# Estimates from a network trained on simulations (not simulated directly)

| Crystal | Space group | Theory | Drude plasma frequency [eV] |
|---|---|---|---|
| rhombohedral Hf2Fe4Pt3Rh5 | R-3m | ML-DFT (r2SCAN) | 3.20 |